Surrogate-model predictions

β-SiC, Zn occupying one Si site as a nearest neighbour of a vacancy left by a missing Si atom / estimated HSE06 (remark: shallow levels aren't counted) / +1/0 thermodynamic level below the CBM: 2.19 eV
β-Ga2O3, complex of Mo substituting for Ga and F at an interstitial site at nearest-neighbour separation / surrogate HSE06 (remark: shallow levels aren't counted) / +1/0 thermodynamic level below the CBM: 1.75 eV
germanium, Ni_i defect as a nearest neighbour of a single Te atom replacing Ge / surrogate HSE06 (remark: shallow levels aren't counted) / CBM-referenced depth of ε(+2/+1): 0.07 eV
β-Si3N4, nearest-neighbour configuration of La on the Si sublattice and a single Sr atom replacing Si / estimated HSE06 (remark: shallow levels aren't counted) / CBM-referenced depth of ε(0/-1): 4.41 eV
cubic Y2O3, Na at an interstitial site with an interstitial Na atom as its nearest neighbour / surrogate HSE06 (remark: shallow levels aren't counted) / transition level below conduction band (+2/0): 0.57 eV
wurtzite BeO, Ta_Be substitutional defect and Hf at a site normally held by Be side by side / ML-predicted HSE06 (remark: shallow levels aren't counted) / E_C − ε(-3/-4): 0.04 eV
alpha-quartz SiO2 in P3221, As_O-Mg_Si complex / surrogate HSE06 (remark: shallow levels aren't counted) / transition level below conduction band (-1/-2): 2.18 eV
bulk 2H-WS2, Ca on W's site next to Re on W's site / surrogate HSE06 (remark: shallow levels aren't counted) / transition level below conduction band (0/-1): 1.3 eV
baddeleyite (ZrO2), Sn_Zr substitution beside magnesium on the zirconium site / ML-predicted HSE06 (remark: shallow levels aren't counted) / CBM-referenced depth of ε(-2/-4): 0.76 eV
alpha-quartz GeO2 in P3121, Sc on Ge's site next to Zr on Ge's site / ML-HSE06 (remark: shallow levels aren't counted) / +1/0 thermodynamic level below the CBM: 4.35 eV
monoclinic HfO2 in P21/c, Ba substituting for Hf paired with a Ni_i interstitial / ML-predicted HSE06 (remark: shallow levels aren't counted) / transition level below conduction band (+2/+1): 4.81 eV
θ-Al2O3, C_O substitution paired with an iodine atom occupying an oxygen site / surrogate HSE06 (remark: shallow levels aren't counted) / depth of the +4/+3 level below the CBM: 5.63 eV
diamond (C), complex of substitutional O on the C sublattice and an extra, interstitial Cl atom / ML-estimated HSE06 (remark: shallow levels aren't counted) / E_C − ε(+1/0): 3.12 eV
orthorhombic Si2N2O, vacancy on the O sublattice next to an extra H atom between lattice sites / ML-HSE06 (remark: shallow levels aren't counted) / E_C − ε(-1/-3): 0.01 eV